Estimated by a model fitted to DFT

| Compound | Space group | System | Theory | Result |
|---|---|---|---|---|
| monoclinic zirconium oxide | No. 14 | (C_O–Li_i) defect complex | ML-estimated DFT-HSE06 | binding energy for (C_O–Li_i)^{-1} formed from C_O^{-2} + Li_i^{+1} (positive if bound) 0.75 eV |
| hexagonal La2O3 | P-3m1 | vacancy of O next to interstitial Li | surrogate DFT-HSE06 | binding energy for (Vac_O–Li_i)^{-1} formed from Vac_O^{-2} + Li_i^{+1} (positive if bound) 1 eV |